{"formula": "Au4CuSb3", "sg": "Pm-3m", "xc": "ML-r2SCAN", "daylight transmittance of a 10 nm film [%]": 15.8}